Estimates, from a fitted model

Columns: ML-estimated linear thermal expansivity [10⁻⁶/K]; ML-estimated atomic volume [Å³/atom]; ML-estimated enthalpy of formation [eV/atom]; ML-estimated coefficient of thermal conductivity [W/(m K)]; ML-estimated compression modulus [GPa]
Pt0.1Ir0.9 | 6.7, 14.2, 0.03, 85, 340
TaC0.705Ir0.235 | 6.4, 12.4, -0.65, 18.9, 310
AlErPt2 | 11.3, 17.8, -1.2, 21.0, 150
O3PbZn | 9.2, 12.3, -1.3, 4.03, 150
As2BaMg2 [P-3m1] | 13.4, 27, -1.1, 4.95, 45
AlTe | 16.2, 29, -0.52, 7.9, 28
Be13Lu | 8.8, 9.4, -0.18, 61, 120
K2EuPtO4 | 14.4, 15.8, -2.0, 3.32, 78
In1.8Fe0.2O3 | 9.4, 12.5, -1.9, 5.7, 180
Cu2Si | 16.3, 12.8, -0.06, 71, 130
ordered Al0.5In0.5As | 5.3, 25, -0.44, 8.0, 68
Li1.36Ni0.79N0.96O0.04 | 18.4, 11.2, -0.44, 9.2, 71
Ca2PdIrO6 [C2/m] | 10.3, 11.8, -1.8, 4.11, 140
Hf2Os | 6.5, 19.0, -0.52, 26.8, 180
AgCrO6Pd2 | 10.6, 13.2, -0.9, 3.01, 67
Eu0.9Ca0.1Au | 21.6, 27, -0.8, 10.1, 51
RbY(WO4)2 | 10.2, 13.5, -2.7, 2.81, 110
KY(MoSe4)2 | 19.2, 28, -0.8, 1.31, 23
LuRhSn5 | 14.5, 23, -0.50, 15.3, 80
CoI3 | 29.2, 34, -0.26, 1.08, 14
B2N3Tm | 6.9, 10.0, -1.4, 7.9, 170
Ni1.8Ir0.2C0.91 | 10.8, 9.6, 0.03, 13.6, 240
Sn2Ti | 15.0, 21, -0.34, 27.3, 90
CrFeLa2O6 | 9.8, 12.0, -3.0, 4.23, 170